Surrogate-model predictions

* I4/mcm Zr2Si(211) on P41212 SiO2(100): surrogate r2SCAN+rVV10 (remark: this method failed a lab check: work of separation) ideal work of separation 2.67 J/m2
* AlSb (110) covered by Ba2PbO4 (110): surrogate r2SCAN+rVV10 ideal work of separation 1.86 J/m2
* P21212 Pd7Se4(010) on P4/mmm MnGa(001): surrogate r2SCAN+rVV10 ideal work of separation 3.28 J/m2
* ThCu2P2 (0001) covered by PtIn2 (111): surrogate r2SCAN+rVV10 (remark: this method failed a lab check: work of separation) ideal work of separation 1.17 J/m2
* Ba (110)/W-terminated W2B (001) (CuAl2 structure) stack: surrogate r2SCAN+rVV10 (remark: this method has passed no lab check, and failed one on pairs that react) ideal work of separation 2.1 J/m2
* BaBr2 (100) covered by δ-NbN (100): surrogate r2SCAN+rVV10 (remark: this method failed a lab check: work of separation) ideal work of separation 0.48 J/m2
* KMnF3 (100) covered by ZnSe (100): surrogate r2SCAN+rVV10 ideal work of separation 0.86 J/m2
* Au (110) covered by Sb (01-15): surrogate r2SCAN+rVV10 ideal work of separation 1.35 J/m2
* LiNbO2 (0001) covered by Pd4Se (100): surrogate r2SCAN+rVV10 (remark: this method failed a lab check: work of separation) ideal work of separation 1.48 J/m2
* Ba3P2O8 (0001) covered by Ti5Te4 (110): surrogate r2SCAN+rVV10 (remark: this method failed a lab check: work of separation) ideal work of separation 0.27 J/m2
* Fm-3m DyH2(111) on P3121 AlAsO4(0001): surrogate r2SCAN+rVV10 (remark: this method failed a lab check: work of separation) ideal work of separation 2.16 J/m2
* P-6m2 WN(10-12) on Cmce Ba2PdF6(100): surrogate r2SCAN+rVV10 (remark: this method failed a lab check: work of separation) ideal work of separation 1.79 J/m2
* SrO (100) covered by SrTa2O6 (100): surrogate r2SCAN+rVV10 ideal work of separation 0.85 J/m2
* Os(0001) on WB(112) (α-MoB structure): surrogate r2SCAN+rVV10 (remark: this method has passed no lab check, and failed one on pairs that react) ideal work of separation 5.29 J/m2
* tetragonal GeO2 (101) covered by SiSe2 (010): surrogate r2SCAN+rVV10 ideal work of separation 0.19 J/m2
* LiBr (110) covered by Na4OI2 (001): surrogate r2SCAN+rVV10 ideal work of separation 0.19 J/m2
* ScF3 (110) covered by Bi2S3 (100): surrogate r2SCAN+rVV10 ideal work of separation 0.52 J/m2
* SrTiO3 (110) covered by NaRhO2 (0001): surrogate r2SCAN+rVV10 ideal work of separation 0.85 J/m2
* Fm-3m SnF3(111) on Imma MgB7(001): surrogate r2SCAN+rVV10 ideal work of separation 1.72 J/m2
* Mo (110)/Ti-terminated Ti5Si3 (0001) (Mn5Si3 structure) stack: surrogate r2SCAN+rVV10 (remark: this method has passed no lab check, and failed one on pairs that react) ideal work of separation 3.76 J/m2
* I4/mcm Ni2B(110) on P21/m TiS3(001): surrogate r2SCAN+rVV10 (remark: this method failed a lab check: work of separation) ideal work of separation 1.96 J/m2
* CaPtO3 (110) covered by SrO (100): surrogate r2SCAN+rVV10 ideal work of separation 1.13 J/m2
* Na (100) covered by FeNi (101): surrogate r2SCAN+rVV10 ideal work of separation 1.26 J/m2
* KH (110) covered by LaMg (110): surrogate r2SCAN+rVV10 (remark: this method failed a lab check: work of separation) ideal work of separation 0.88 J/m2
* Y2O3 (110) covered by Ir2Si (010): surrogate r2SCAN+rVV10 (remark: this method failed a lab check: work of separation) ideal work of separation 1.34 J/m2
* CaAg (010) covered by YSi (010): surrogate r2SCAN+rVV10 ideal work of separation 1.08 J/m2
* Pm-3m ScPd3(110) on P42/mnm SnO2(100): surrogate r2SCAN+rVV10 (remark: this method failed a lab check: work of separation) ideal work of separation 2.18 J/m2
* Ca2SnO4 (010) covered by Ca3GeO (110): surrogate r2SCAN+rVV10 ideal work of separation 1.96 J/m2
* NaI (110) covered by TaP (103): surrogate r2SCAN+rVV10 (remark: this method failed a lab check: work of separation) ideal work of separation 0.36 J/m2
* Ir3Si (101) covered by HoTl (111): surrogate r2SCAN+rVV10 ideal work of separation 3.89 J/m2
* BaF2 (110) covered by KErS2 (10-14): surrogate r2SCAN+rVV10 ideal work of separation 0.65 J/m2
* Y2BiO2 (103) covered by TaC (100): surrogate r2SCAN+rVV10 ideal work of separation 1.38 J/m2